Machine-learning estimates, not calculations

orthorhombic MgGeN2 (010) deposited on orthorhombic LaBO3 (100)
functional: ML-estimated r2SCAN+rVV10
separation work: 1.3 J m⁻²

C2/m Pt3Si(10-1) on Pm-3m ScF3(110)
functional: ML-estimated r2SCAN+rVV10
remark: this method failed a lab check: work of separation
separation work: 0.7 J m⁻²

CaF2-type NiSi2 (111) deposited on rhombohedral RbTbSe2 (10-14)
functional: ML-estimated r2SCAN+rVV10
remark: this method failed a lab check: work of separation
separation work: 0.5 J m⁻²

monoclinic Nb2Se3 (10-1) deposited on cubic Sc4C3 (110)
functional: ML-estimated r2SCAN+rVV10
remark: this method failed a lab check: work of separation
separation work: 2 J m⁻²

Fm-3m ScS(100) on R-3m Sr3V2O8(01-12)
functional: ML-estimated r2SCAN+rVV10
remark: this method failed a lab check: work of separation
separation work: 1 J m⁻²

P-3m1 Nd2O2S(0001) on Pm-3m LaAlO3(110)
functional: ML-estimated r2SCAN+rVV10
separation work: 1.5 J m⁻²

fcc Cu (111) deposited on cubic SrO (100)
functional: ML-estimated r2SCAN+rVV10
remark: this method failed a lab check: work of separation
separation work: 0.8 J m⁻²

orthorhombic Mo2C (111) deposited on orthorhombic PtGe2 (010)
functional: ML-estimated r2SCAN+rVV10
separation work: 3.1 J m⁻²

I4/mcm Mo5Ge3(101) on R-3m AgScO2(0001)
functional: ML-estimated r2SCAN+rVV10
remark: this method failed a lab check: work of separation
separation work: 2.6 J m⁻²

hexagonal FeSn (0001) deposited on orthorhombic BaPd (010)
functional: ML-estimated r2SCAN+rVV10
separation work: 1.6 J m⁻²

Pnma Ni2Ge(100) on P41212 TeO2(101)
functional: ML-estimated r2SCAN+rVV10
remark: this method failed a lab check: work of separation
separation work: 0.8 J m⁻²

R-3m PdCoO2(01-12) on P-4m2 HgCdTe2(100) [zincblende (110)]
functional: ML-estimated r2SCAN+rVV10
remark: this method failed a lab check: work of separation
separation work: 0.7 J m⁻²